Values estimated by a neural network for materials that may not exist.

crystal & space group & theory & Young's modulus [GPa] \\
\hline
La$_{2}$Fe$_{2}$Sn intermetallic & C2/c, No. 15 & ML-r2SCAN+rVV10 & 72 \\
LaScRhSnP & P4/nmm, No. 129 & ML-r2SCAN & 112 \\
zirconium silicide (Zr$_{3}$Si) & I4/mmm, No. 139 & ML-r2SCAN & 110 \\
Yb$_{2}$Pd$_{2}$In intermetallic & P4/mbm, No. 127 & ML-r2SCAN & 81 \\
Ba$_{2}$LaAl$_{3}$Ag$_{6}$S$_{12}$ & I222, No. 23 & ML-r2SCAN & 57 \\
calcium gold aluminum silicide (CaAu$_{4}$Al$_{8}$Si) & P4mm, No. 99 & ML-r2SCAN & 118 \\
K3Na3Ag2Te4 & P21 & ML-r2SCAN+rVV10 & 27.8 \\
barium cobalt mercury silicide (BaCo$_{8}$HgSi$_{8}$) & P1, No. 1 & ML-r2SCAN & 205 \\
CdGa2S4 & I-4 & ML-r2SCAN & 58 \\
Li$_{2}$CaAl$_{2}$Tl$_{2}$Zn$_{2}$Cu & Cmmm, No. 65 & ML-r2SCAN & 75 \\
MgTi$_{3}$Ni$_{4}$ intermetallic & Pmmm, No. 47 & ML-r2SCAN & 134 \\
La4Bi2PTe & P2/m & ML-r2SCAN+rVV10 & 87 \\
MnFePdGa intermetallic & Cm, No. 8 & ML-r2SCAN & 120 \\
Rb3Au2Cl & P4/mmm & ML-r2SCAN & 22.4 \\
Ti4NbIr & I4mm & ML-r2SCAN & 139 \\
Hf2Ta3C3N & P3m1 & ML-r2SCAN & 465 \\